# Neural-network predictions

We ran ML-r²SCAN+U shifted to the HSE06 gap on YbFO (space group Pnma) and found that its refractive index at 589 nm (along c) is 2.2.
We ran ML-r²SCAN+U shifted to the HSE06 gap on Sr$_4$Ta$_2$InBiO$_{12}$ (space group I$\bar{4}$) and found that its refractive index at 589 nm (along c) is 2.1.
We ran ML-r²SCAN shifted to the HSE06 gap on K$_2$ZnO$_2$ (space group I4/mmm) and found that its refractive index at 589 nm (along c) is 1.9.
When La2AgCuO2Se2 (space group P-4m2) is calculated with ML-r²SCAN shifted to the HSE06 gap, the refractive index at 589 nm (along c) is 2.7.
When C$_4$H$_8$N$_{12}$O$_6$ (space group P2$_1$/c) is calculated with ML-r²SCAN+rVV10 shifted to the HSE06 gap, the refractive index at 589 nm (along c) is 1.8.
When Sr2YCdF9 (space group R-3) is calculated with ML-r²SCAN shifted to the HSE06 gap, the refractive index at 589 nm (along c) is 1.5.
We ran ML-r²SCAN shifted to the HSE06 gap on TlMgGaF$_6$ (space group Imma) and found that its refractive index at 589 nm (along c) is 1.6.
We ran ML-r²SCAN shifted to the HSE06 gap+SOC on BiIn$_3$(BO$_3$)$_4$ (space group R32) and found that its refractive index at 589 nm (along c) is 1.9.
We ran ML-r²SCAN shifted to the HSE06 gap on MgGa$_2$GeO$_6$ (space group P2$_1$/c) and found that its refractive index at 589 nm (along c) is 1.9.
We ran ML-r²SCAN shifted to the HSE06 gap on KCeNiSe$_3$ (space group Cmcm) and found that its refractive index at 589 nm (along c) is 2.8.
When K2CoSnBr6 (space group I-4m2) is calculated with ML-r²SCAN+U+rVV10 shifted to the HSE06 gap, the refractive index at 589 nm (along c) is 2.1.
When Sr$_5$Ta$_4$O$_{15}$ (space group P$\bar{1}$) is calculated with ML-r²SCAN shifted to the HSE06 gap, the refractive index at 589 nm (along c) is 2.0.
We ran ML-r²SCAN+U shifted to the HSE06 gap on Sr3Pu2TiO9 (space group P-3m1) and found that its refractive index at 589 nm (along c) is 2.2.
When Cr$_5$Sb$_3$Te$_3$ (space group Pmm2) is calculated with ML-r²SCAN+rVV10 shifted to the HSE06 gap, the refractive index at 589 nm (along c) is 3.7.
When copper(II) selenate (space group I4$_1$/a) is calculated with ML-r²SCAN shifted to the HSE06 gap, the refractive index at 589 nm (along c) is 1.9.
When YSnSbO$_6$ (space group P$\bar{3}$1c) is calculated with ML-r²SCAN shifted to the HSE06 gap, the refractive index at 589 nm (along c) is 1.9.
When Ba6Te2H5N3O17 (space group P-1) is calculated with ML-r²SCAN+rVV10 shifted to the HSE06 gap, the refractive index at 589 nm (along c) is 1.8.
When K$_3$Pu$_3$Al$_2$Ag$_{13}$S$_{17}$ (space group P$\bar{3}$m1) is calculated with ML-r²SCAN+rVV10 shifted to the HSE06 gap, the refractive index at 589 nm (along c) is 2.5.
When Ba$_6$N$_3$ICl$_2$ (space group P$\bar{3}$m1) is calculated with ML-r²SCAN+rVV10 shifted to the HSE06 gap, the refractive index at 589 nm (along c) is 2.4.
We ran ML-r²SCAN+rVV10 shifted to the HSE06 gap on Ag$_3$TeSe$_3$Br (space group R3m) and found that its refractive index at 589 nm (along c) is 3.0.
We ran ML-r²SCAN shifted to the HSE06 gap on Na$_2$NpO$_4$ (space group Pbam) and found that its refractive index at 589 nm (along c) is 2.1.
When Cs$_2$LiH$_3$ (space group Cmcm) is calculated with ML-r²SCAN+rVV10 shifted to the HSE06 gap, the refractive index at 589 nm (along c) is 1.8.
We ran ML-r²SCAN shifted to the HSE06 gap on AgScS$_2$ (space group P2/m) and found that its refractive index at 589 nm (along c) is 2.9.
We ran ML-r²SCAN shifted to the HSE06 gap on NaTlZn$_2$O$_4$ (space group I4/mmm) and found that its refractive index at 589 nm (along c) is 2.4.